Predictions of a model fitted to DFT for materials that may not exist (not simulated directly)

compound  space group  system  theory  remark  result
CaTi2O5  Pbam, No. 55  (201) surface plane  ML-DFT-r2SCAN  -  ionization energy 6.5 eV
Li4Al2InGaO8  P2_1/m, No. 11  oxygen vacancy (V_O) diffusion, ion charge: -2, path: the easiest  ML-r2SCAN on a learned potential's paths  -  migration barrier 1.2 eV
CsInP4RuN9  Cm, No. 8  Ru_In + In_Ru antisite pair, charge: 0  ML-DFT-r2SCAN  -  energy to exchange two nearby atoms 2.1 eV
Na3Cr4Se8  P6/mmm, No. 191  -  ML-DFT-r2SCAN  -  formation energy -1.0 eV/atom
Mg3Pd on amorphous ZrO2  -  -  ML-DFT-r2SCAN  a learned potential made the glass; this method failed a lab check  effective work function 3.5 eV
a-Si-Al-La-O-N (cation ratio Si:Al:La = 70:16:14, N/(N+O) = 0.41)  -  -  ML-r2SCAN with HSE06's shift  a learned potential made the glass; this method failed a lab check  estimated Tauc gap 5.0 eV
Na3ReO5  P3_121, No. 152  -  ML-DFT-r2SCAN  -  bulk modulus 43 GPa
P213 ZrOS(100) on R-3m TlErS2(0001)  -  -  ML-r2SCAN+rVV10 with HSE06 band edges  4f levels left out  valence offset (film less substrate) -1.6 eV
amorphous tin silicon oxide (Si/(Sn+Si) = 0.06)  -  -  ML-r2SCAN+rVV10  a learned potential made the glass  density 6.3 g/cm³
CaTi11B24  R-3m, No. 166  B_Ca + Ca_B antisite pair, charge: 0  ML-DFT-r2SCAN  -  energy to exchange two nearby atoms 9.2 eV
Sc2Te  P4/nmm, No. 129  -  ML-r2SCAN+D3  -  bulk modulus 69 GPa
SrCa3Ti4O12  R3, No. 146  -  ML-r2SCANh  without LO-TO splitting  highest zone-center phonon frequency 840 cm-1